Learned estimates of DFT results.

ML-r2SCAN+rVV10 gives PO₂ (Pnma) a universal anisotropy index of 3.

ML-r2SCAN+rVV10 gives SiGe2 (C2/m) a longitudinal sound speed of 5.8 km/s.

ML-DFT (r2SCAN) predicts that Sr₂Cu₇C₁₂ (P-3) has a density of 4.8 g/cm³.

ML-DFT (r2SCAN) gives AuFeHfO5 (P4212) an estimated least direct gap of 1.3 eV.

ML-DFT (r2SCAN) predicts that Cu2SiTe3 (Imm2) has a highest plasma frequency of 1.3 eV.

ML-r2SCAN+rVV10 predicts that CdGa₂GeAs₄ (I-42m) has a net moment of 0.00 μB per atom.

ML-DFT (r2SCAN) predicts that V₃Co₂TeP₅ (Pm) has a daylight through a 10 nm film of 25 %.

ML-DFT (r2SCAN) gives AlNiPdCu (I-4m2) an interband ε2 (0.75 eV) of 18.